Estimated by a model fitted to DFT

ML-predicted r2SCAN+rVV10 run on cubic Ir(110) on tetragonal MoSi2(001) finished: ideal work of separation (W_sep) = 5.01 J m-2
ML-predicted r2SCAN+rVV10 run on cubic Nb3Sn(100) on cubic NdPt2(100) finished: ideal work of separation (W_sep) = 4.16 J m-2
ML-predicted r2SCAN+rVV10 run on cubic Mo(110) on orthorhombic KAuO2(011) (remark: this method failed a lab check: work of separation) finished: ideal work of separation (W_sep) = 3.73 J m-2
ML-predicted r2SCAN+rVV10 run on hexagonal NbSe2(0001) on tetragonal Mo2N(001) finished: ideal work of separation (W_sep) = 1.99 J m-2
ML-predicted r2SCAN+rVV10 run on hexagonal Hf(10-11) on cubic YMg(110) finished: ideal work of separation (W_sep) = 2.62 J m-2
ML-predicted r2SCAN+rVV10 run on cubic PdCu3(100) on hexagonal LaGa2(0001) finished: ideal work of separation (W_sep) = 3.14 J m-2
ML-predicted r2SCAN+rVV10 run on rhombohedral B6O(01-12) on monoclinic BiO2(100) finished: ideal work of separation (W_sep) = 3.81 J m-2
ML-predicted r2SCAN+rVV10 run on Pnma HfSi(001) on P6/mmm CoSn(20-21) finished: ideal work of separation (W_sep) = 2.69 J m-2
ML-predicted r2SCAN+rVV10 run on rhombohedral RbLaO2(0001) on orthorhombic Bi2O2S(110) finished: ideal work of separation (W_sep) = 0.61 J m-2
ML-predicted r2SCAN+rVV10 run on cubic V3Ge(100) on rhombohedral PtCoO2(11-20) finished: ideal work of separation (W_sep) = 4.54 J m-2
ML-predicted r2SCAN+rVV10 run on rhombohedral PtTe(0001) on trigonal CaSb2O6(10-11) (remark: this method failed a lab check: work of separation) finished: ideal work of separation (W_sep) = 0.4 J m-2
ML-predicted r2SCAN+rVV10 run on cubic Rb2PtCl6(110) on orthorhombic ScAlN2(110) [wurtzite (10-10)] finished: ideal work of separation (W_sep) = 0.62 J m-2